Machine-learning estimates, not calculations

[ML-estimated r2SCAN] ZnTe (space group F-43m, cubic), diffusion of zinc-site titanium via zinc vacancies, zinc-blende, charge state -2: migration barrier = 1.54 eV
[estimated r2SCAN] MgO (space group Fm-3m, cubic), diffusion of magnesium-site iron via magnesium vacancies, rock-salt, charge state -2: migration barrier = 2.05 eV
[ML-estimated HSE06] SiC (space group P63mc, hexagonal), Nb_i diffusion, 4H, charge state +1: migration barrier = 3.02 eV